Learned estimates of DFT results for real and hypothetical materials (not simulated directly).

CdKGeAs2 [P-1] by ML-r2SCAN+rVV10 (remark: without LO-TO splitting) => highest phonon wavenumber at q = 0 (without LO–TO splitting) 282 cm^-1
La2Ir2Si [C2/c] by ML-r2SCAN meta-GGA => free-carrier plasma frequency 2.52 eV
CuRbCl2 [R-3m] by ML-r2SCAN+rVV10 => heat of formation -1.40 eV/atom
InZnMn4C2 [P-6m2] by ML-r2SCAN, from the Fermi surface => ⟨ωp⟩ 2.39 eV
Al2CBr2 [P-3m1] by ML-r2SCAN+rVV10 => effective mass of holes 1.39 m_0
Bi [R-3m], isolated In impurity by ML-r2SCAN+rVV10 => ΔH_sol (elemental solute reference) 0.29 eV
CuAlSi2N4 [I-4], (102) surface, from the bulk band edges by ML-r2SCAN meta-GGA => ionisation energy 5.50 eV
MnZnCaF6 [P-31c] by ML-r2SCAN+U => estimated band gap 4.01 eV